Na8Ce2MgCu2Sn (C2/m), (11-1) facet by ML-DFT (r2SCAN) -> E_surf 0.39 J/m2
thorium mononitride (100) on top of bismuth ruthenate (100) by ML-r²SCAN+rVV10 (remark: this method failed a lab check) -> work of separation (WoS) 4.46 J/m2
a-As7Te17S76 (at.%) by an ML model of a learned potential -> mass density (ρ) 3.00 g/cm^3
Ti23N40 (I4/mmm) by ML-DFT (r2SCAN) -> shear modulus 100 GPa